Surrogate-model predictions

zircon, ZrSiO4, +3 state of vacancy-mediated I_O (V_O partner) | surrogate r2SCAN | kinetic barrier to long-range diffusion 3.15 eV